Crystal, Theory, Unrelaxed work of separation [J/m²]
1L PdSe₂ on a Mo(110) electrode, ML-r2SCAN+rVV10, 4.63
1L WSe₂ on a CoSi₂(110) electrode, ML-r2SCAN+rVV10, 0.51
monolayer h-BN on TaS2, ML-r2SCAN+rVV10, 0.28
monolayer SnO on W(110), ML-r2SCAN+rVV10, 1.87
1L PdS₂ on a HfSiS electrode, ML-r2SCAN+rVV10, 0.29
1L ZrSe₃ on an Ag(110) electrode, ML-r2SCAN+rVV10, 1.18
1L ZrSe₂ on a Ta(100) electrode, ML-r2SCAN+rVV10, 2.52
1L MoTe₂ on a ZrSiTe electrode, ML-r2SCAN+rVV10, 0.29
monolayer PdSe2 on TaC(100), ML-r2SCAN+rVV10, 1.49
1L α-In₂Se₃ (tetrahedral In down) on a Ru(0001) electrode, ML-r2SCAN+rVV10, 2.20
1L BiOCl on a Mg(0001) electrode, ML-r2SCAN+rVV10, 0.33
1L GaTe on a Ti₂CCl₂ electrode, ML-r2SCAN+rVV10, 0.21
1L PdS₂ on a TaN(100) electrode, ML-r2SCAN+rVV10, 3.94
1L GaS on a 1T-TaSe₂ electrode, ML-r2SCAN+rVV10, 0.26
1L MoTe₂ on a ZrN(100) electrode, ML-r2SCAN+rVV10, 1.23
1L BiOCl on a Ti(0001) electrode, ML-r2SCAN+rVV10, 5.40